Output of a DFT surrogate for materials that may not exist (not simulated directly).

compound & space group & functional & plasma frequency ω$_{p}$ [eV] \\
\hline
monoclinic Ca$_{2}$Ir$_{2}$Ge & C2/c & ML-DFT (r2SCAN) & 1.93 \\
tetragonal Tb$_{2}$Ni$_{3}$CuGe$_{4}$ & P4mm & ML-DFT (r2SCAN) & 5.01 \\
rhombohedral FeRh$_{2}$Sn$_{4}$ & R$\bar{3}$m & ML-DFT (r2SCAN) & 4.01 \\
rhombohedral Pt$_{3}$Cu$_{4}$ & R$\bar{3}$m & ML-DFT (r2SCAN) & 6.58 \\